V-Rh-Pt compound VRhPt<sub>4</sub> in Cmmm, #65
functional: ML-DFT (r2SCAN)
shear modulus: 113 GPa

CuAlTe<sub>2</sub>(110) [I-42d]/Pb<sub>3</sub>O<sub>4</sub>(110) [Pbam]
functional: ML-r²SCAN+rVV10 with HSE06 band edges
valence band offset E<sub>v</sub>(CuAlTe<sub>2</sub>) − E<sub>v</sub>(Pb<sub>3</sub>O<sub>4</sub>): 1.17 eV

Sc3SnS6 in P1, at 300 K
functional: ML-r²SCAN+rVV10
phonon thermal conductivity of the isotopically pure crystal: 2.43 W/m-K

NbCoAuZn in P4mm, Au and Zn on each other's sites, charge: 0
functional: ML-DFT (r2SCAN)
ΔE for site exchange of a nearby atom pair: 0.14 eV

protactinium tantalum manganese oxide PaTa<sub>2</sub>Mn<sub>3</sub>O<sub>12</sub> in P2/m, #10, (001) surface plane
functional: ML-r²SCAN+rVV10
IP: 6.39 eV

strontium orthosilicate (Sr<sub>2</sub>SiO<sub>4</sub>) in P2<sub>1</sub>/c, #14, (10-1) surface plane, from the bulk band edges
functional: ML-DFT (r2SCAN)
IP: 5.75 eV

amorphous Ta0.8Nb0.2O1.52N0.65 on GaN
functional: ML-r²SCAN with hybrid band edges
remark: a learned potential made the glass; this method failed a lab check
conduction band offset E<sub>c</sub>(Ta<sub>0.8</sub>Nb<sub>0.2</sub>O<sub>1.52</sub>N<sub>0.65</sub>) − E<sub>c</sub>(GaN): 0.44 eV

glassy Mo<sub>44</sub>Si<sub>51</sub>C<sub>5</sub> (mass density 2.000 g cm⁻³)
functional: ML-r²SCAN+rVV10
remark: a learned potential made the glass
elastic modulus (E): 165 GPa